Estimated by a model fitted to DFT

Im-3m Li(110) on Pnma TiSi(210); estimated r²SCAN+rVV10; ideal work of separation (W_sep) 1.79 J m⁻²
I41md NbAs(103) on Pnma Cr3C(011); estimated r²SCAN+rVV10; ideal work of separation (W_sep) 3.54 J m⁻²
P4/ncc Sr3SiO5(100) on P212121 ZnO2H2(001); estimated r²SCAN+rVV10; ideal work of separation (W_sep) 0.96 J m⁻²
Fm-3m NbC(100)/P2_1/c LaVO4(010) interface; estimated r²SCAN+rVV10 (remark: this method failed a lab check: work of separation); ideal work of separation (W_sep) 0.93 J m⁻²
Pmmn Ag3Sn(100)/Pbam Pb3O4(110) interface; estimated r²SCAN+rVV10 (remark: this method failed a lab check: work of separation); ideal work of separation (W_sep) 0.75 J m⁻²
interface between Na(110) and Ta-terminated TaN(0001) (tungsten carbide structure); estimated r²SCAN+rVV10 (remark: this method has passed no lab check, and failed one on pairs that react); separation work 1.84 J m⁻²
Im-3m Fe(100)/Pm-3n Mo3Ga(100) interface; estimated r²SCAN+rVV10; ideal work of separation (W_sep) 4.25 J m⁻²
Fm-3m Li3Sb(110)/P-43m Cu3TaSe4(110) interface; estimated r²SCAN+rVV10; ideal work of separation (W_sep) 0.93 J m⁻²